Formula	Symmetry	Functional	Result
La4SiPd13Au7	Cmmm	ML-DFT (r2SCAN)	plasma energy 3.22 eV
CaNiO3	R-3	ML-r2SCAN+U	estimated E_gap 1.74 eV